Estimated by a model fitted to DFT

ML-estimated HSE06 predicts that B on the Cd site paired with a Cd vacancy with charge -1 in CdTe (zinc-blende) has a migration barrier of 2.18 eV.
surrogate r2SCAN gives interstitial Fe with charge +3 in SnO2 (rutile) a migration barrier of 0.76 eV.
ML-predicted r2SCAN predicts that the -2 state of Mo_Ti + V_Ti complex in TiO2 (anatase) has a diffusion barrier of 2.65 eV.
ML-predicted r2SCAN gives Br interstitial, q = +1 in zinc-blende ZnS a migration enthalpy of 0.65 eV.
ML-estimated HSE06 predicts that interstitial Mo atoms, q = +3 in SiC (4H) has an energy barrier for diffusion (excluding formation) of 3.09 eV.
ML-r2SCAN gives Br atom at an interstitial site with charge +1 in ZnSe [F-43m] (zinc-blende) a migration barrier of 0.68 eV.
estimated HSE06 predicts that substitutional C on the Te sublattice diffusing with a Te vacancy in the 0 charge state in ZnTe [F-43m] (zinc-blende) has a migration barrier of 1.87 eV.
ML-r2SCAN gives Te in interstitial configuration [+2] in Ge [Fd-3m] (diamond-cubic) a migration barrier of 1.47 eV.
estimated r2SCAN predicts that Te migration by the vacancy mechanism in HfO2 [Pca21] (polar orthorhombic, on O's site, paired with a vacancy of O, charge +2) has an energy barrier for diffusion (excluding formation) of 2.43 eV.
ML-estimated r2SCAN gives mobile interstitial Cr, q = +2 in diamond a migration enthalpy of 2.47 eV.
surrogate r2SCAN gives O migration by the interstitial mechanism in GaAs [F-43m] (zinc-blende, charge 0) a hopping barrier for long-range diffusion of 1.82 eV.
ML-estimated r2SCAN gives Ta migration by the interstitial mechanism in YF3 [Pnma] (orthorhombic, charge +3) a migration enthalpy of 1.92 eV.
ML-estimated r2SCAN predicts that P in interstitial configuration in the +1 charge state in Al2O3 [C2/m] (θ-phase) has a rate-limiting migration barrier of 0.54 eV.
ML-predicted HSE06 predicts that the interstitial Ni atom in the +1 charge state in Y2O3 (bixbyite) has a diffusion barrier of 0.9 eV.
surrogate r2SCAN predicts that the 0 state of O-site Se with an adjacent O vacancy in rhombohedral LiTaO3 has a migration barrier of 3.53 eV.
ML-estimated r2SCAN predicts that Pd migration by the interstitial mechanism in Y3Al5O12 [Ia-3d] (garnet, charge +1) has a kinetic barrier to long-range diffusion of 0.54 eV.
surrogate r²SCAN predicts that vanadium migration by the interstitial mechanism in Si [Fd-3m] (diamond-cubic, charge +3) has a migration barrier of 1.32 eV.
surrogate r2SCAN predicts that interstitial Ti atoms, q = +2 in bixbyite In2O3 has a rate-limiting migration barrier of 1.51 eV.
estimated HSE06 gives the interstitial Ag atom, q = +2 in ZnO [P63mc] (wurtzite) a kinetic barrier to long-range diffusion of 0.56 eV.
ML-predicted r2SCAN gives B substituting N and migrating via a N vacancy in rock-salt TiN a rate-limiting migration barrier of 4.28 eV.
ML-HSE06 predicts that Ga hopping via vacancies in GeO2 [P42/mnm] (rutile, on Ge's site, paired with a vacancy of Ge, charge -5) has a migration energy of 2.5 eV.
ML-predicted HSE06 predicts that Cu on the Ga site paired with a Ga vacancy with charge -5 in GaP (zinc-blende) has a migration enthalpy of 1.98 eV.